# A fitted model's guesses for materials that may not exist (not calculations)

| crystal | symmetry | case | theory | remark | result |
|---|---|---|---|---|---|
| BaAl4S7 | Pmn21 | Al_i, Δμ at the growth limit of lowest defect ΔHf | ML-r2SCAN with HSE06 band edges | further charges may be stable | formation energy with Fermi level in mid gap 1.45 eV |
| SnGe2O6 | P42/mnm | H_i | an ML model of the study of a defect (r2SCAN, against HSE06's band edges) | further charges may be stable | defect's formation energy in mid-gap, under the growth that favours it -0.20 eV |
| CaSnTe2 | P4/mmm | Mg on Sn's site, in the growth that favours it most | ML-r2SCAN+rVV10 with HSE06 band edges | further charges may be stable | formation energy with Fermi level in mid gap 0.06 eV |
| Ca5Ta4O15 | P321 | Ca_O, Δμ at the growth limit of lowest defect ΔHf | ML-r2SCAN with HSE06 band edges | further charges may be stable | formation energy with Fermi level in mid gap 0.26 eV |